Learned estimates of DFT results for known or invented materials (not calculations):

At the ML-HSE06 + SOC level, a SiGe (3.125% Ge)/Si$_{0.40625}$Ge$_{0.5625}$Sn$_{0.03125}$ heterostructure on Ge(110) (remark: this method failed a lab check) shows an electron barrier from the first layer into the second of 0.4 eV. According to ML-HSE06 + SOC, a MgS/ZnMgS (18.75% Zn) heterostructure on AlAs(001) (remark: this method failed a lab check) has an electron barrier from the first layer into the second of -0.1 eV. At the ML-HSE06 + SOC level, an InAlN (12.5% In)/GaN heterostructure on In$_{0.0625}$Al$_{0.6875}$Ga$_{0.25}$N(0001) (remark: this method failed a lab check) shows an electron barrier from the first layer into the second of -0.6 eV. At the ML-HSE06 + SOC level, a SiGe (93.75% Ge)/MgSSe (50% Se) heterostructure on Ge(110) (remark: this method failed a lab check) shows an electron barrier from the first layer into the second of 0.4 eV. According to ML-HSE06 + SOC, InP0.125Sb0.875/Cd0.875Mg0.125S0.1875Te0.8125 on In0.375Ga0.625As(001) (remark: this method failed a lab check) has an electron barrier from the first layer into the second of 0.2 eV. According to ML-HSE06 + SOC, an InGaP (50% In)/In$_{0.1875}$Al$_{0.0625}$Ga$_{0.75}$As$_{0.25}$P$_{0.75}$ heterostructure on In$_{0.25}$Ga$_{0.75}$As(110) (remark: this method failed a lab check) has an electron barrier from the first layer into the second of 0.0 eV. At the ML-HSE06 + SOC level, an InGaAs (6.25% In)/Si heterostructure on GaAs(001) (remark: this method failed a lab check) shows an electron barrier from the first layer into the second of -0.5 eV. According to ML-HSE06 + SOC, an Al$_{0.8125}$Ga$_{0.1875}$As$_{0.6875}$P$_{0.3125}$/AlAs heterostructure on GaAs(001) (remark: this method failed a lab check) has an electron barrier from the first layer into the second of 0.0 eV. According to ML-HSE06 + SOC, GaAs/GaAs0.5625Sb0.4375 on InP(001) (remark: this method failed a lab check) has an electron barrier from the first layer into the second of 0.2 eV. At the ML-HSE06 + SOC level, an In$_{0.5}$Al$_{0.125}$Ga$_{0.375}$P/Al$_{0.875}$Ga$_{0.125}$P$_{0.875}$Sb$_{0.125}$ heterostructure on GaAs(001) (remark: this method failed a lab check) shows an electron barrier from the first layer into the second of -0.4 eV. At the ML-HSE06 + SOC level, a ZnSe/SiGe (65.625% Ge) heterostructure on Si(110) (remark: this method failed a lab check) shows an electron barrier from the first layer into the second of -0.2 eV. At the ML-HSE06 + SOC level, a MgSSe (43.75% Se)/GaAsP (56.25% P) heterostructure on GaAs(001) (remark: this method failed a lab check) shows an electron barrier from the first layer into the second of -0.2 eV. According to ML-HSE06 + SOC, an InAlP (50% In)/SiSn (25% Sn) heterostructure on Ge$_{0.9}$Sn$_{0.1}$(001) (remark: this method failed a lab check) has an electron barrier from the first layer into the second of -0.4 eV. According to ML-HSE06 + SOC, a ZnSeTe (56.25% Te)/CdMgTe (12.5% Cd) heterostructure on InP(001) (remark: this method failed a lab check) has an electron barrier from the first layer into the second of 0.3 eV. At the ML-HSE06 + SOC level, a MgSe/InAlAs (56.25% In) heterostructure on In$_{0.75}$Al$_{0.25}$As(001) (remark: this method failed a lab check) shows an electron barrier from the first layer into the second of -0.6 eV. According to ML-HSE06 + SOC, a Zn$_{0.25}$Cd$_{0.75}$S$_{0.875}$Se$_{0.125}$/In$_{0.75}$Al$_{0.25}$As$_{0.25}$P$_{0.75}$ heterostructure on InP(001) (remark: this method failed a lab check) has an electron barrier from the first layer into the second of 0.3 eV.